Task: estimate the ML-r2SCAN+rVV10 result for Cr3C2(001) (Pnma) on CdS(0001)A (P63mc) (remark: this method failed a lab check).
Answer: work per unit area to separate the interface into two free surfaces 2.15 J/m2

Q: What does ML-r2SCAN+rVV10 give for MoS2(0001) (P63/mmc) on HfSe3(001) (P21/m) (remark: this method failed a lab check)?
A: The work per unit area to separate the interface into two free surfaces is 0.28 J/m2.

Q: What does ML-r2SCAN+rVV10 give for In(001) (I4/mmm) on NaCl(100) (Fm-3m) (remark: this method failed a lab check)?
A: The work per unit area to separate the interface into two free surfaces is 0.25 J/m2.

Task: estimate the ML-r2SCAN+rVV10 result for RbLuS2(10-14) (R-3m) on Mg3BN3(10-10) (P63/mmc) (remark: this method failed a lab check).
Answer: work per unit area to separate the interface into two free surfaces 0.90 J/m2

Q: What does ML-r2SCAN+rVV10 give for Fm-3m ZrO2(110) on Pa-3 FeS2(100) (remark: this method failed a lab check)?
A: The work per unit area to separate the interface into two free surfaces is 0.91 J/m2.

Q: What does ML-r2SCAN+rVV10 give for I4/mmm ZrAl3(001) on Cmc21 BaMgF4(010) (remark: this method failed a lab check)?
A: The work per unit area to separate the interface into two free surfaces is 0.54 J/m2.

Task: estimate the ML-r2SCAN+rVV10 result for Rb2Se(111) (Fm-3m) on Bi2O3(10-1) (P21/c) (remark: this method failed a lab check).
Answer: work per unit area to separate the interface into two free surfaces 0.45 J/m2

Q: What does ML-r2SCAN+rVV10 give for SrMg2N2(0001) (P-3m1) on BaZrO3(100) (Pm-3m) (remark: this method failed a lab check)?
A: The work per unit area to separate the interface into two free surfaces is 2.25 J/m2.

Q: What does ML-r2SCAN+rVV10 give for SnO2(100) (P42/mnm) on MgSb2O6(101) (P42/mnm) (remark: this method failed a lab check)?
A: The work per unit area to separate the interface into two free surfaces is 1.84 J/m2.

Q: What does ML-r2SCAN+rVV10 give for Pm-3m LuPd(110) on Fd-3m MgSc2S4(110) (remark: this method failed a lab check)?
A: The work per unit area to separate the interface into two free surfaces is 1.46 J/m2.

Task: estimate the ML-r2SCAN+rVV10 result for NdMg2(111) (Fd-3m) on YPt2(111) (Fd-3m) (remark: this method failed a lab check).
Answer: work per unit area to separate the interface into two free surfaces 3.12 J/m2

Task: estimate the ML-r2SCAN+rVV10 result for K2HgO2(001) (I4/mmm) on V2AlC(0001) (P63/mmc) (remark: this method failed a lab check).
Answer: work per unit area to separate the interface into two free surfaces 1.18 J/m2

Q: What does ML-r2SCAN+rVV10 give for YScO3(100) (Pnma) on MgF2(110) (P42/mnm) (remark: this method failed a lab check)?
A: The work per unit area to separate the interface into two free surfaces is 1.39 J/m2.

Task: estimate the ML-r2SCAN+rVV10 result for Ca2AsI(10-11) (R-3m) on InPO4(010) (Cmcm) (remark: this method failed a lab check).
Answer: work per unit area to separate the interface into two free surfaces 1.13 J/m2

Task: estimate the ML-r2SCAN+rVV10 result for I41/amd Sn(100) on P-4m2 InGaSb2(112) [zincblende (110)] (remark: this method failed a lab check).
Answer: work per unit area to separate the interface into two free surfaces 0.68 J/m2

Q: What does ML-r2SCAN+rVV10 give for P63/mmc CuScO2(11-20) on Fm-3m LaSe(100) (remark: this method failed a lab check)?
A: The work per unit area to separate the interface into two free surfaces is 1.37 J/m2.

Task: estimate the ML-r2SCAN+rVV10 result for Ta2GaC(0001) (P63/mmc) on InSe(0001) (R3m) (remark: this method failed a lab check).
Answer: work per unit area to separate the interface into two free surfaces 2.02 J/m2

Q: What does ML-r2SCAN+rVV10 give for BaCO3(101) (Pnma) on CaSb2O6(10-12) (P-31m) (remark: this method failed a lab check)?
A: The work per unit area to separate the interface into two free surfaces is 0.95 J/m2.

Q: What does ML-r2SCAN+rVV10 give for YPd3(111) (Pm-3m) on TiNiSn(100) (F-43m) (remark: this method failed a lab check)?
A: The work per unit area to separate the interface into two free surfaces is 2.93 J/m2.

Q: What does ML-r2SCAN+rVV10 give for Cd(10-10) (P63/mmc) on MoSe2(0001) (P63/mmc) (remark: this method failed a lab check)?
A: The work per unit area to separate the interface into two free surfaces is 0.43 J/m2.

Q: What does ML-r2SCAN+rVV10 give for P63/mmc Mg(10-11) on P42/mnm MgF2(100) (remark: this method failed a lab check)?
A: The work per unit area to separate the interface into two free surfaces is 0.52 J/m2.

Q: What does ML-r2SCAN+rVV10 give for Fm-3m MgO(100) on Fm-3m CaSe(100) (remark: this method failed a lab check)?
A: The work per unit area to separate the interface into two free surfaces is 0.42 J/m2.

Task: estimate the ML-r2SCAN+rVV10 result for I41/amd Zr9S2(001) on R-3m GeSb2Te4(0001) (remark: this method failed a lab check).
Answer: work per unit area to separate the interface into two free surfaces 2.53 J/m2

Q: What does ML-r2SCAN+rVV10 give for Ga2O3(100) (C2/m) on MgSe2(100) (Pa-3) (remark: this method failed a lab check)?
A: The work per unit area to separate the interface into two free surfaces is 0.44 J/m2.